Surrogate-model predictions

{"formula": "GaP", "case": "B on interstitial sites in charge state +3, zinc-blende", "xc": "surrogate r2SCAN", "energy barrier for diffusion (excluding formation) [eV]": 1.03}
{"formula": "wurtzite GaN", "case": "1NN complex of interstitial H with W at a site normally held by Ga", "xc": "ML-HSE06", "remark": "shallow levels aren't counted", "+1/0 level below the conduction band minimum [eV]": 0.55}
{"formula": "zinc-blende ZnS", "case": "0 state of interstitial Co", "xc": "estimated r2SCAN", "migration barrier [eV]": 0.4}
{"formula": "zinc-blende SiGe", "case": "Be_Si-H_Ge complex, an ordered alloy", "xc": "ML-predicted HSE06", "binding energy (positive if they attract) (Be_Si(-2) + H_Ge(-1) + 2 h⁺ → Be_Si–H_Ge(-1)) [eV]": -0.02}
{"formula": "β-Si3N4", "case": "nearest-neighbor pair of a beryllium interstitial and a lanthanum atom occupying a silicon site", "xc": "estimated HSE06", "remark": "shallow levels aren't counted", "+1/-1 charge-state transition energy above the VBM [eV]": 4.21}
{"formula": "HfZrO4", "sg": "Pc", "case": "Li_Hf-Mg_Hf complex, an ordered alloy", "xc": "surrogate HSE06", "remark": "shallow levels aren't counted", "ε(-2/-3) measured down from the conduction band edge [eV]": 3.92}
{"formula": "Si2N2O", "sg": "Cmc21", "case": "O monovacancy in the first coordination shell of H at an interstitial site", "xc": "estimated HSE06", "remark": "shallow levels aren't counted", "thermodynamic charge transition level (-1/-3) from the valence band [eV]": 6.6}
{"formula": "tetragonal SrTiO3", "case": "nearest-neighbor pair of carbon at a titanium site and bromine on the oxygen site", "xc": "ML-estimated HSE06", "remark": "shallow levels aren't counted", "energy of the +3/+1 transition above the valence band top [eV]": 0.57}
{"formula": "hexagonal La2O3", "sg": "P-3m1", "case": "As_O-V_La pair", "xc": "estimated HSE06", "binding energy (positive if they attract) (As_O(0) + v_La(-3) → As_O–v_La(-3)) [eV]": 1.12}
{"formula": "silicon", "case": "nearest-neighbour configuration of Ag substituting for Si and an interstitial Mn atom", "xc": "ML-estimated HSE06", "remark": "shallow levels aren't counted", "transition level for +2/+1 relative to the VBM [eV]": 0.09}
{"formula": "θ-Al2O3", "case": "Ag on the Al site next to B on the Al site", "xc": "ML-HSE06", "stabilization energy of the pair in Ag_Al(-1) + B_Al(0) → Ag_Al–B_Al(-1) [eV]": 0.6}
{"formula": "HfO2", "sg": "Pca21", "case": "substitutional N on the O site adjacent to a single Be atom replacing Hf", "xc": "ML-HSE06", "binding energy of the pair in charge state -3 [eV]": -0.46}